Task: estimate the ML model of the study of a defect (r2SCAN, against HSE06's band edges) result for H at an interstitial site (Hᵢ) in cubic Pd₃Nb₂Ge₃P₆ (space group I-43m) (remark: further charges may be stable).
Answer: defect's formation energy in mid-gap, under the growth that favours it 1.41 eV

Task: estimate the ML-RPBE result for a (1 0 0)-oriented surface of orthorhombic ZrIrNb (space group Amm2).
Answer: adsorption energy of CO by RPBE -2.15 eV

Task: estimate the ML-r2SCAN+U and HSE06 result for Sr3CaMnTi3O12 (space group Pma2).
Answer: electronic permittivity 5.41

Q: What does ML-r²SCAN give for monoclinic LaZrV₂Cu₄ (space group P2)?
A: The formation energy is -0.04 eV/atom.

Task: estimate the ML-r2SCAN+rVV10 with HSE06 band edges result for the CuZn(110)/Al₂SiO₅(101) (andalusite structure) interface.
Answer: electron barrier 2.83 eV

Q: What does ML-r2SCAN+U give for orthorhombic Sr₂Mo₂O₅ (space group Cmcm)?
A: The formation energy is -2.50 eV/atom.

Task: estimate the ML-RPBE result for the (021) surface of Y2Zn3Ge4 (space group Cmce).
Answer: adsorption energy of OH by RPBE -1.04 eV

Q: What does ML-r²SCAN give for amorphous Co55Hf38Zr7 (remark: a learned potential made the glass)?
A: The density is 11.60 g/cm³.

Q: What does ML-r2SCAN+rVV10 with HSE06 band edges give for the CuTe(001) (Pmmn)/CsPbCl₃(100) (Pm-3m) interface (remark: this method failed a lab check)?
A: The electron barrier is 1.52 eV.

Task: estimate the ML-r²SCAN result for a film of Sn on c-BN(001).
Answer: interface energy 4.62 J/m²

Q: What does ML-r²SCAN give for the (010) surface of Mg5Pt2Ga4 (space group Pbam)?
A: The work function is 3.79 eV.

Task: estimate the ML-r²SCAN result for tetragonal LiAg₂SbSe₄ (space group I-42m).
Answer: predicted band gap 0.36 eV

Q: What does ML-HSE06+SOC give for the GaP₁₋ₓSbₓ (x = 0.1875)–Ge heterointerface, strained to GaAs (110) (remark: this method failed a lab check)?
A: The electron barrier from the first layer into the second is -0.25 eV.

Task: estimate the ML-r2SCAN+rVV10 with HSE06 band edges result for monolayer BiOCl/TaC(100) (remark: this method failed a lab check).
Answer: electron barrier -0.49 eV

Task: estimate the ML-r2SCAN+rVV10 result for monoclinic AuAlTe₄ (space group P2/m).
Answer: formation energy -0.19 eV/atom

Task: estimate the ML-r2SCAN+rVV10 with HSE06 band edges result for monolayer HfSe₂/Zn(0001) (remark: this method failed a lab check).
Answer: electron barrier 0.22 eV

Q: What does ML-r²SCAN give for orthorhombic Ba₂Nb₂O₇ (space group Cmc2₁)?
A: The static dielectric constant is 56.3.

Q: What does ML-r2SCAN+U give for Y4V6Bi3P9O45 (space group P-3) (remark: without LO-TO splitting)?
A: The highest zone-center phonon frequency is 1178 cm-1.

Task: estimate the ML-HSE06+SOC result for InAs0.1875P0.8125/In0.6875Ga0.3125As0.5625P0.4375 on In0.8125Al0.1875P(001) (remark: this method failed a lab check).
Answer: electron barrier from the first layer into the second -0.09 eV

Task: estimate the ML-r2SCAN with HSE06 band edges result for a Sb substitutional on Sn (Sb_Sn) in stannite-type Cu₂HgSnS₄ (remark: further charges may be stable).
Answer: transition level above valence band (+1/0) 0.64 eV

Task: estimate the ML model of a dielectric-dependent hybrid+SOC result for the La₀.₅Bi₀.₅Al₀.₂₅Sc₀.₇₅O₃–SrₓCa₁₋ₓSnO₃ (x = 0.5) heterointerface, strained to SrZrO₃ (001) (remark: this method failed a lab check).
Answer: electron barrier from the first layer into the second -0.80 eV

Q: What does ML-r²SCAN give for trigonal NaY₂Si₆ (space group P-3m1) (remark: without LO-TO splitting)?
A: The highest zone-center phonon frequency is 425 cm-1.

Task: estimate the ML-r2SCAN with hybrid band edges, after melting in r2SCAN result for an amorphous Ca₀.₉Al₀.₁O₁.₀₅/Ge gate stack (remark: this method failed a lab check).
Answer: electron barrier 2.23 eV

Task: estimate the ML-HSE06+SOC result for Si0.25Ge0.75/Zn0.9375Mg0.0625Se on GaAs(110) (remark: this method failed a lab check).
Answer: electron barrier from the first layer into the second 0.04 eV